ML-r²SCAN+rVV10 and r²SCAN predicts that monoclinic IrSbSe4 (space group C2/m) has a hole–LO-phonon Fröhlich coupling αh of 0.44.

ML-r²SCAN+rVV10 and r²SCAN gives GeSe (space group C2/m) a hole–LO-phonon Fröhlich coupling αh of 0.274.

ML-r²SCAN+rVV10 and r²SCAN gives hexagonal BaCa8Bi6 (space group P63/mmc) a hole–LO-phonon Fröhlich coupling αh of 0.76.

ML-r2SCAN predicts that monoclinic SrAgScSe3 (space group P21/m) has a hole–LO-phonon Fröhlich coupling αh of 1.60.

ML-r2SCAN predicts that rhombohedral RbCa2(BO3)Br2 (space group R32) has a hole–LO-phonon Fröhlich coupling αh of 9.7.

ML-r2SCAN gives orthorhombic ordered Cd0.75Hg0.25S (space group Pmn21) a hole–LO-phonon Fröhlich coupling αh of 1.43.

ML-r2SCAN gives orthorhombic MgBe2S3 (space group Fdd2) a hole–LO-phonon Fröhlich coupling αh of 1.28.

ML-r2SCAN predicts that rhombohedral Ca4HfO6 (space group R-3) has a hole–LO-phonon Fröhlich coupling αh of 5.8.

ML-r²SCAN+rVV10 and r²SCAN gives cubic cesium hexafluorogermanate (Cs2GeF6) (space group Fm-3m) a hole–LO-phonon Fröhlich coupling αh of 26.2.

ML-r2SCAN gives rhombohedral strontium arsenide (Sr3As2) (space group R-3c) a hole–LO-phonon Fröhlich coupling αh of 2.19.

ML-r²SCAN+rVV10 and r²SCAN gives BaSn2S5 (space group Pccn) a hole–LO-phonon Fröhlich coupling αh of 2.40.

ML-r²SCAN+rVV10 and r²SCAN gives hexagonal NaYTe2 (space group P63/mmc) a hole–LO-phonon Fröhlich coupling αh of 1.51.

ML-r²SCAN+rVV10 and r²SCAN gives monoclinic BH6C3S3 (space group P21) a hole–LO-phonon Fröhlich coupling αh of 1.68.

ML-r²SCAN+rVV10 and r²SCAN gives orthorhombic KDySiS4 (space group P212121) a hole–LO-phonon Fröhlich coupling αh of 3.8.

ML-r2SCAN predicts that monoclinic KSbB2O6 (space group Cc) has a hole–LO-phonon Fröhlich coupling αh of 7.0.

ML-r2SCAN predicts that LuBiO4 (space group P2/c) has a hole–LO-phonon Fröhlich coupling αh of 4.0.

ML-r²SCAN+rVV10 and r²SCAN predicts that LiAl5Te8 (space group C2) has a hole–LO-phonon Fröhlich coupling αh of 0.79.

ML-r²SCAN+rVV10 and r²SCAN gives PbZnTe2 (space group P3m1) a hole–LO-phonon Fröhlich coupling αh of 0.89.

ML-r²SCAN+rVV10 and r²SCAN predicts that orthorhombic Ra15TiO17 (space group Pmm2) has a hole–LO-phonon Fröhlich coupling αh of 5.0.

ML-r2SCAN predicts that monoclinic ZnZrNb2O8 (space group P2) has a hole–LO-phonon Fröhlich coupling αh of 4.0.

ML-r2SCAN gives orthorhombic SrGeN2 (space group P212121) a hole–LO-phonon Fröhlich coupling αh of 3.3.

ML-r²SCAN+rVV10 and r²SCAN predicts that MgZnSe2 (space group P-4m2) has a hole–LO-phonon Fröhlich coupling αh of 1.22.

ML-r²SCAN+rVV10 and r²SCAN gives tetragonal Sr2ZnTe2F2 (space group P-4m2) a hole–LO-phonon Fröhlich coupling αh of 2.69.

ML-r2SCAN predicts that orthorhombic SrBeS2 (space group Pmc21) has a hole–LO-phonon Fröhlich coupling αh of 2.33.

ML-r²SCAN+rVV10 and r²SCAN gives triclinic Cs3La3Be10Te6H4Se8 (space group P-1) a hole–LO-phonon Fröhlich coupling αh of 2.06.

ML-r2SCAN predicts that trigonal BiSiSbO6 (space group P312) has a hole–LO-phonon Fröhlich coupling αh of 2.44.

ML-r2SCAN predicts that tetragonal Li2CdNpF8 (space group I-4) has a hole–LO-phonon Fröhlich coupling αh of 17.8.

ML-r2SCAN gives YMn2GaZr2N6 (space group Cm) a hole–LO-phonon Fröhlich coupling αh of 1.74.

ML-r2SCAN predicts that orthorhombic SrAg2SnSe4 (space group I222) has a hole–LO-phonon Fröhlich coupling αh of 1.15.

ML-r²SCAN+rVV10 and r²SCAN gives orthorhombic HgCuScTe2Se (space group Cmcm) a hole–LO-phonon Fröhlich coupling αh of 0.65.

ML-r2SCAN predicts that rhombohedral Pb4PtO6 (space group R-3c) has a hole–LO-phonon Fröhlich coupling αh of 2.58.

ML-r2SCAN gives hexagonal Ca3Te2O9 (space group P63/mmc) a hole–LO-phonon Fröhlich coupling αh of 4.7.